Estimates for ideal, clean interfaces

ML-r2SCAN+rVV10 predicts that hexagonal Ti₂GaC (0001)/tetragonal SrCu₂O₂ (100) (remark: this method failed a lab check: work of separation) has a work of separation per unit area of 2.8 J m⁻².
ML-r2SCAN+rVV10 predicts that Pm-3m LuMg(110) on C2/c LiTa3O8(110) (remark: this method failed a lab check: work of separation) has a work of separation per unit area of 2.4 J m⁻².
ML-r2SCAN+rVV10 predicts that cubic ScB₁₂ (110)/B2 TmTl (110) has a work of separation per unit area of 3.2 J m⁻².
ML-r2SCAN+rVV10 gives cubic YbHg (110)/cubic MgAg (100) a work of separation per unit area of 1.8 J m⁻².
ML-r2SCAN+rVV10 gives Ce (001)/NaTaO₃ (120) (remark: this method failed a lab check: a work of adhesion's change between two substrates) an interface separation energy of 1.6 J m⁻².
ML-r2SCAN+rVV10 predicts that D0a Cu₃Al (001)/hexagonal MoP (10-11) has a work of separation per unit area of 3.6 J m⁻².
ML-r2SCAN+rVV10 gives body-centered cubic Mo (110)/face-centered cubic Al (111) a work of separation per unit area of 4.3 J m⁻².
ML-r2SCAN+rVV10 predicts that orthorhombic FeSe₂ (010)/α-GaGeTe (0001) has a work of separation per unit area of 0.3 J m⁻².
ML-r2SCAN+rVV10 gives Ir (111)/Ni₂Si (100) (remark: this method has passed no lab check, and failed one on pairs that react) an interface separation energy of 4.2 J m⁻².
ML-r2SCAN+rVV10 predicts that cubic V₃Si (111)/hexagonal V₂AlC (0001) has a work of separation per unit area of 4.6 J m⁻².
ML-r2SCAN+rVV10 predicts that cubic BaSnO₃ (100)/orthorhombic CaH₂ (011) has a work of separation per unit area of 1.5 J m⁻².
ML-r2SCAN+rVV10 gives cubic ScB₁₂ (110)/cuprite Cu₂O (110) (remark: this method failed a lab check: work of separation) a work of separation per unit area of 2.6 J m⁻².
ML-r2SCAN+rVV10 gives P4/mmm CoPt(101) on I41/amd Sn(100) a work of separation per unit area of 2.6 J m⁻².
ML-r2SCAN+rVV10 predicts that monoclinic TaAs₂ (20-1)/tetragonal NbRu (101) has a work of separation per unit area of 3.3 J m⁻².
ML-r2SCAN+rVV10 gives rhombohedral KNdTe₂ (10-11)/orthorhombic Rb₂PtS₂ (011) a work of separation per unit area of 0.3 J m⁻².
ML-r2SCAN+rVV10 gives hexagonal Ti₂InN (0001)/monoclinic MoTe₂ (001) a work of separation per unit area of 2.1 J m⁻².
ML-r2SCAN+rVV10 gives P-6m2 ZrTe(11-20) on I41/amd ZrSiO4(100) (remark: this method failed a lab check: work of separation) a work of separation per unit area of 0.6 J m⁻².
ML-r2SCAN+rVV10 predicts that P-6m2 ZrTe(10-11) on I4/mmm In(101) has a work of separation per unit area of 1.7 J m⁻².
ML-r2SCAN+rVV10 predicts that orthorhombic ScGe (001)/CuAu-I-type MnPt (001) has a work of separation per unit area of 3 J m⁻².
ML-r2SCAN+rVV10 predicts that cubic TiW (100) [bcc (100)]/cubic TiN (100) has a work of separation per unit area of 2.4 J m⁻².
ML-r2SCAN+rVV10 predicts that cubic YB₁₂ (111)/high-temperature hexagonal BaAl₂O₄ (10-10) (remark: this method failed a lab check: work of separation) has a work of separation per unit area of 1.8 J m⁻².
ML-r2SCAN+rVV10 gives B2 HoHg (100)/orthorhombic perovskite SrNbO₃ (010) a work of separation per unit area of 2.7 J m⁻².
ML-r2SCAN+rVV10 gives Cu3Au-type NbIr₃ (111)/hexagonal YB₂ (10-11) a work of separation per unit area of 3.9 J m⁻².
ML-r2SCAN+rVV10 gives I41/amd GdVO4(100) on Fm-3m Rb2SnCl6(111) a work of separation per unit area of 0.5 J m⁻².